These calculated values have been blurred a little, so none is exact

Q: What does approximate DFT-HSE06 give for a carbon-site vacancy next to a germanium atom occupying a silicon lattice site in 4H-SiC?
A: The binding energy (positive if they attract) (Fermi level at the conduction band's bottom) is 0.63 eV.

Q: What does approximate DFT-HSE06 give for a zinc-site vacancy next to a magnesium atom occupying a zinc lattice site in ZnGaInO4 in P2/m, no. 10 (an ordered alloy) (remark: the host may rearrange around Mg_Zn–v_Zn(0); the host may rearrange around v_Zn(0))?
A: The binding energy (positive if they attract) (between neutral defects) is 0.18 eV.

Task: estimate the approximate DFT-HSE06 result for a sulfur atom occupying an oxygen lattice site next to a carbon atom occupying a silicon lattice site in quartz (SiO2) in P3_221, no. 154 (remark: C_Si–S_O can rearrange into a lower defect).
Answer: binding energy (positive if they attract) (C_Si(0) + S_O(+1) → C_Si–S_O(+1)) 0.84 eV

Task: estimate the approximate DFT-HSE06 result for migration of the tungsten interstitial in bixbyite Sc2O3 (+6 charge state) (remark: r2SCAN's barrier changed by -1.05 eV from the smaller supercell to the larger, so it may not be converged in the cell's size; In r2SCAN a form with the displaced host atom further from the guest, or the host further rearranged, lies up to 1.3 eV below the lowest compact form).
Answer: migration barrier (in all three dimensions) 2.66 eV

Task: estimate the approximate DFT-HSE06 result for the hydrogen interstitial next to a titanium atom occupying a hafnium lattice site in monoclinic HfO2 in P2_1/c, no. 14.
Answer: binding energy (positive if they attract) (between neutral defects) 2.69 eV

Q: What does approximate DFT-HSE06 give for an oxygen-site vacancy next to a gallium atom occupying a magnesium lattice site in periclase (MgO)?
A: The binding energy (positive if they attract) (Ga_Mg(+1) + v_O(+1) → Ga_Mg–v_O(+2)) is 0.01 eV.

Q: What does approximate DFT-HSE06 give for Al on Y's site next to interstitial H in cubic Y2O3 in Ia-3?
A: The transition level above valence band (+1/-1) is 3.75 eV.

Task: estimate the approximate DFT-HSE06 result for a titanium atom occupying a silicon lattice site next to a phosphorus atom occupying a silicon lattice site in β-Si3N4 in P6_3/m, no. 176 (remark: some electrons of P_Si–Ti_Si(-3) may be the host's own).
Answer: transition level above valence band (-2/-3) 5.8 eV

Task: estimate the approximate DFT-HSE06 result for a phosphorus atom occupying a germanium lattice site next to an aluminum atom occupying a germanium lattice site in alpha-quartz GeO2 (remark: the host may rearrange around Al_Ge–P_Ge(-2); Al_Ge–P_Ge(-2) may not be converged; at or just beyond a band edge in HSE06).
Answer: transition level above valence band (0/-2) 5.8 eV

Q: What does approximate DFT-HSE06 give for a zirconium atom occupying a gallium lattice site next to a lithium atom occupying a gallium lattice site in monoclinic Ga2O3?
A: The binding energy (positive if they attract) (Li_Ga(-1) + Zr_Ga(+1) → Li_Ga–Zr_Ga(0)) is 0.73 eV.

Task: estimate the approximate DFT-HSE06 result for a vacancy of Ca next to a vacancy of Ca in CaF2 in Fm-3m (remark: the host may rearrange around v_Ca–v_Ca(-2); v_Ca–v_Ca(-3) may not be converged).
Answer: transition level above valence band (-2/-3) 3.36 eV

Q: What does approximate DFT-r2SCAN give for migration of the palladium interstitial in corundum Al2O3 (+2 charge state, unpaired electrons: 2) (remark: If the spin changes on the way, to 0 unpaired electrons, the barrier in r2SCAN could be as low as 2.42 eV; If the spin changes on the way, to 0 unpaired electrons, the barrier in HSE06 could be as low as 2.41 eV)?
A: The migration barrier (in all three dimensions) is 3.12 eV.

Task: estimate the approximate DFT-r2SCAN result for migration of the tantalum interstitial in zinc-blende ZnS (+2 charge state, unpaired electrons: 3) (remark: If the spin changes on the way, to 1 unpaired electrons, the barrier in r2SCAN could be as low as 1.21 eV; If the spin changes on the way, to 1 unpaired electrons, the barrier in HSE06 could be as low as 1.48 eV).
Answer: migration barrier (in all three dimensions) 1.26 eV